| Crystal | Symmetry | System | Method | Remark | Result |
|---|---|---|---|---|---|
| amorphous Si₀.₆₇Sr₀.₂₃B₀.₁O₀.₅₄₅N₀.₇₈₄ | - | - | ML-r2SCAN+rVV10 | a learned potential made the glass | density ρ 3.18 g/cc |
| Hf3 V1(211) slab | Fm3̄m | - | ML-r²SCAN | - | work function 3.62 eV |
| AgCuFeCrO4 | Pmm2 | (100) surface | ML-r²SCAN | - | specific surface energy 1.02 J m-2 |
| Au1 Bi3(010) slab | Imm2 | - | ML-r2SCAN+D4 | - | specific surface energy 0.38 J m-2 |
| Cu1 In4 K3 Se8 | P2₁ | - | ML-r²SCAN | - | high-frequency dielectric constant 5.63 |
| BaYAuTe3 | Cmcm | interstitial H | an ML model of the study of a defect (r2SCAN+rVV10, against HSE06's band edges) | further charges may be stable | ΔE_f of the defect at midgap under optimal growth conditions for its formation 1.89 eV |
| Ag2 Cl27 Cs9 Ni3 Pa4 | P2₁/m | - | ML-HSE | - | estimated electronic band gap 1.27 eV |
| amorphous Al₀.₅₇Si₀.₃₃Ba₀.₁O₀.₈₀₈N₀.₅₃₈ | - | - | ML-r2SCAN+rVV10 | a learned potential made the glass | E 140 GPa |
| amorphous ZrO₂–HfO₂ (60 mol% ZrO₂, 40 mol% HfO₂) | - | - | ML-r2SCAN+rVV10 | a learned potential made the glass | density ρ 7.11 g/cc |
| Dy2 Sn3 Te3(111) slab | Pm3̄m | - | ML-r2SCAN+rVV10 | - | specific surface energy 0.47 J m-2 |
| Nb2 P1 Pt1(100) slab | P2₁/m | - | ML-r²SCAN | - | specific surface energy 1.94 J m-2 |
| HfO₂ on top of In₂AsP | - | - | ML-r2SCAN with hybrid band edges | a learned potential made the glass; this method failed a lab check | CBO (insulator relative to the semiconductor) 3.02 eV |